Estimated by a model fitted to DFT

According to estimated r2SCAN+rVV10, P4/mbm Hf3Ge2(110) on I4/mcm Nb5Si3(100) has a work of separation W_sep of 3.8 J/m^2. At the estimated r2SCAN+rVV10 level, NdZn (110) [Pm-3m]/silver gallium telluride (110) [I-42d] (remark: this method failed a lab check: work of separation) shows a work of separation W_sep of 1.6 J/m^2. According to estimated r2SCAN+rVV10, Pd3Sn (111) [Pm-3m]/boron phosphide (111)B [F-43m] (remark: this method failed a lab check: work of separation) has a work of separation W_sep of 2.2 J/m^2. At the estimated r2SCAN+rVV10 level, calcium (001)/barium tungstate (001) (scheelite type) (remark: this method failed a lab check: a work of adhesion's change between two substrates) shows a work of separation W_sep of 0.8 J/m^2. At the estimated r2SCAN+rVV10 level, gallium (001) [Cmce]/niobium-tin (111) [Pm-3n] shows a work of separation W_sep of 3.7 J/m^2. At the estimated r2SCAN+rVV10 level, P3221 SiO2(10-10) on Cmc21 Ge2ON2(110) shows a work of separation W_sep of 3.3 J/m^2. At the estimated r2SCAN+rVV10 level, molybdenum dioxide (100) [P42/mnm]/ruthenium aluminide (111) [Pm-3m] shows a work of separation W_sep of 2.5 J/m^2. According to estimated r2SCAN+rVV10, YAg (111) [Pm-3m]/strontium sulfide (100) [Fm-3m] (remark: this method failed a lab check: work of separation) has a work of separation W_sep of 1 J/m^2. At the estimated r2SCAN+rVV10 level, Fm-3m Pd(111) on P-3m1 La2O2Se(01-11) (remark: this method failed a lab check: work of separation) shows a work of separation W_sep of 1.5 J/m^2. According to estimated r2SCAN+rVV10, CoGa (110) [Pm-3m]/Ca3SnO (110) [Pm-3m] (remark: this method failed a lab check: work of separation) has a work of separation W_sep of 1.4 J/m^2. According to estimated r2SCAN+rVV10, strontium (001)/gallium phosphate (01−12) (berlinite type) (remark: this method failed a lab check: a work of adhesion's change between two substrates) has a work of separation W_sep of 2.2 J/m^2. At the estimated r2SCAN+rVV10 level, Hf2Ge (112) [I4/mcm]/alumina (01-12) [R-3c] (remark: this method failed a lab check: work of separation) shows a work of separation W_sep of 2 J/m^2.